Rough figures, taken from calculations and perturbed at random

## α-Al2O3, nearest-neighbor pair of a Hf_Al substitution and F on the O site
approximate HSE06 results
binding energy for F_O(-1) + Hf_Al(0) → F_O–Hf_Al(-1): 1.81 eV